ML estimates for possibly hypothetical materials.

film of δ-NbN(100) on SiC2N4(111) / ML-r²SCAN+rVV10 with HSE06 band edges (remark: this method failed a lab check) / hole barrier 3.31 eV
film of Nb3Al2C(110) on cubic ZnS(110) / ML-r²SCAN+rVV10 with HSE06 band edges (remark: this method failed a lab check) / hole barrier 2.19 eV